Estimated by a model fitted to DFT

LaCu2 (10-11) with a molybdenum (110) overlayer was studied in ML-estimated r2SCAN+rVV10, where its work of separation equals 3.12 J/m².
Within ML-estimated r2SCAN+rVV10, Ce(111) on TiSi(210) (FeB structure) (remark: this method has passed no lab check, and failed one on pairs that react) is found to have a work of separation of 2.54 J/m².
I4/m Ti4O5(100) on I41/a CaWO4(101) was studied in ML-estimated r2SCAN+rVV10 (remark: this method failed a lab check: work of separation), where its work of separation equals 1.1 J/m².
HoNiSb (110) with a tantalum diantimonide (001) overlayer was studied in ML-estimated r2SCAN+rVV10 (remark: this method failed a lab check: work of separation), where its work of separation equals 2.24 J/m².
Within ML-estimated r2SCAN+rVV10, P63/mmc C(0001) on P3121 AlAsO4(0001) (remark: this method failed a lab check: work of separation) is found to have a work of separation of 0.29 J/m².
RbLuSe2 (10-14) with a palladium (111) overlayer was studied in ML-estimated r2SCAN+rVV10 (remark: this method failed a lab check: work of separation), where its work of separation equals 1.38 J/m².
Ru2B3 (10-12) with a Pd3B (010) overlayer was studied in ML-estimated r2SCAN+rVV10, where its work of separation equals 3.42 J/m².
Within ML-estimated r2SCAN+rVV10, AlTi4N3 (0001) with a Co2Al9 (001) overlayer is found to have a work of separation of 4.23 J/m².
Within ML-estimated r2SCAN+rVV10, R-3 CrCl3(0001) on F-43m InP(110) is found to have a work of separation of 0.22 J/m².
Pm-3m ScAl3(100) on R-3m CuAlO2(01-12) was studied in ML-estimated r2SCAN+rVV10 (remark: this method failed a lab check: work of separation), where its work of separation equals 1.66 J/m².
R-3m Ge4As2Te7(0001) on I41/amd CaCrO4(100) was studied in ML-estimated r2SCAN+rVV10, where its work of separation equals 0.34 J/m².
Within ML-estimated r2SCAN+rVV10, rhenium (10-11) with a gold (100) overlayer is found to have a work of separation of 3.7 J/m².
Within ML-estimated r2SCAN+rVV10, Pm-3m ScPt3(100) on P6/mmm TiB2(10-12) is found to have a work of separation of 4.67 J/m².
Within ML-estimated r2SCAN+rVV10, manganese arsenide (10-10) with a LuRh2 (100) overlayer is found to have a work of separation of 2.7 J/m².
Within ML-estimated r2SCAN+rVV10, beryllium fluoride (10-11) with a technetium (10-10) overlayer (remark: this method failed a lab check: work of separation) is found to have a work of separation of 0.79 J/m².
Within ML-estimated r2SCAN+rVV10, NbIr (100) with a Pd2B (101) overlayer is found to have a work of separation of 4.25 J/m².
Within ML-estimated r2SCAN+rVV10, Cmcm ZrGe2(010) on R-3m Bi2Te3(0001) (remark: this method failed a lab check: work of separation) is found to have a work of separation of 1.14 J/m².
Pm-3m TiIr3(110) on Pmc21 InGaN2(100) [wurtzite (11-20)] was studied in ML-estimated r2SCAN+rVV10 (remark: this method failed a lab check: work of separation), where its work of separation equals 2.71 J/m².
monoclinic molybdenum dioxide (10-1) with a nickel (110) overlayer was studied in ML-estimated r2SCAN+rVV10, where its work of separation equals 1.89 J/m².
strontium tungstate (112) with a Zr2Ni (101) overlayer was studied in ML-estimated r2SCAN+rVV10 (remark: this method failed a lab check: work of separation), where its work of separation equals 1.36 J/m².
Within ML-estimated r2SCAN+rVV10, Ho2O2Se (01-11) with a NdPt2 (100) overlayer (remark: this method failed a lab check: work of separation) is found to have a work of separation of 1.55 J/m².
Within ML-estimated r2SCAN+rVV10, P63/mmc Re(0001) on P63mc ZnS(0001)A [4H polytype] (remark: this method failed a lab check: work of separation) is found to have a work of separation of 2.07 J/m².
barium hexafluorogermanate (11-20) with an erbium (0001) overlayer was studied in ML-estimated r2SCAN+rVV10 (remark: this method failed a lab check: work of separation), where its work of separation equals 2.96 J/m².
thallium bromide (110) with a HfGeTe4 (010) overlayer was studied in ML-estimated r2SCAN+rVV10, where its work of separation equals 0.25 J/m².